Estimated by a model fitted to DFT

Formula, Theory, Remark, Result
Pb(001)/rock salt-type BaO(001) interface, surrogate r2SCAN+rVV10, this method failed a lab check: a work of adhesion's change between two substrates, interfacial cleavage energy 0.55 J/m^2
film of cubic TiIr3(111) on tetragonal CoSn2(100), surrogate r2SCAN+rVV10, -, work of separation (WoS) 2.74 J/m^2
film of tetragonal NbAs(101) on monoclinic Ni3Sn4(001), surrogate r2SCAN+rVV10, -, work of separation (WoS) 2.19 J/m^2
film of β-Mo2N(001) on hexagonal Ho(0001), surrogate r2SCAN+rVV10, -, work of separation (WoS) 3.49 J/m^2